ML-r2SCAN+rVV10 predicts that YI3 [R-3] (remark: without LO-TO splitting) has a highest optical phonon frequency at Γ of 187 1/cm.
ML-r2SCAN predicts that Sr0.52Si0.32Sc0.16O1.4 glass (remark: a learned potential made the glass) has an energy of formation per atom of -3.27 eV/atom.
ML-r2SCAN predicts that Cs3OF [P21/c] has an effective mass of electrons of 0.42 mₑ.
ML-r2SCAN predicts that SnMoB4 [P-6m2] has a plasma energy of 5.34 eV.
ML-r2SCAN+rVV10 predicts that Cu2Zr3Hf3 [Cmm2] has a compression modulus of 115 GPa.
ML-HSE06 gives AuCs3F6 [P4/mnc] a predicted E_gap of 3.44 eV.
ML-r2SCAN gives amorphous Cu32Si29La23Al16 oxynitride with 42% N (remark: a learned potential made the glass) a static relative permittivity of 14.9.
ML-PBEsol gives Ru5Co3 [I4/mcm] a compression modulus of 304 GPa.
ML-r2SCAN predicts that magnesium metastannate [P-31c] has a high-frequency dielectric constant ε∞ of 3.60.
ML-r2SCAN predicts that the amorphous SiO2/HfO2 interface modified by an oxide layer of 75 at.% Ta and 25 at.% Nd on a cation basis (remark: a learned potential made the glass; this method failed a lab check; the HfO2 is largely crystalline) has a Vt shift of -0.223 V.
ML-r2SCAN, quasi-harmonic to first order predicts that Zn7Fe2B7W2 [P6_3mc] has an αV/3 at 300 K (r2SCAN) of 10.2 ppm/°C.
an ML model of a learned potential gives Si0.66Mg0.22Ti0.12O1.78 glass a density ρ of 2.46 g/cm^3.
ML-HSE06 with spin–orbit coupling predicts that a Ga0.0625In0.9375As/Ga0.125Al0.875Sb heterostructure on a (001) GaSb substrate (remark: this method failed a lab check) has a conduction band discontinuity ΔEc (positive if higher in Al0.875Ga0.125Sb) of 1.40 eV.
ML-r2SCAN gives silver aluminum disulfide [P2/m] a r2SCAN high-frequency relative permittivity of 5.86.
ML-r2SCAN+rVV10 predicts that Ir(100) (Fm-3m) on a BaZrN2(001) (P4/nmm) substrate (remark: this method failed a lab check) has a separation work of 1.70 J m-2.
ML-HSE06 with spin–orbit coupling gives a Zn0.0625Cd0.9375Se0.9375Te0.0625/InP0.625As0.375 heterostructure on a (001) In0.25Ga0.75As substrate (remark: this method failed a lab check) a valence band discontinuity ΔEv (positive if higher in Zn0.0625Cd0.9375Se0.9375Te0.0625) of -0.39 eV.
ML-r2SCAN+rVV10 gives Ir(111) (Fm-3m) on a SrN6(011) (Fddd) substrate (remark: this method failed a lab check) a separation work of 1.07 J m-2.
ML-r2SCAN gives amorphous Ca29B56Cu15 (remark: a learned potential made the glass) a ΔE_form of -0.14 eV/atom.
ML-r2SCAN gives the crystalline Nb3HfN4/a-HfSiO4 interface (remark: a learned potential made the glass; this method failed a lab check) an effective gate work function φm,eff of 4.67 eV.
ML-r2SCAN predicts that Fe2CuTlSe2S2 [Ccc2] has a predicted E_gap of 0.80 eV.
ML-r2SCAN gives Y2CaF8 [Cm] an effective mass of electrons of 0.98 mₑ.
ML-r2SCAN gives Y5O10Po2I3 [C2/m] an effective mass of electrons of 1.13 mₑ.
ML-r2SCAN gives ZrTaTc2 [Fm-3m] an intrinsic resistivity at 300 K of 6.0 μΩ-cm.
ML-HSE06 gives HgCdF4 [P4/mmm] a predicted E_gap of 3.49 eV.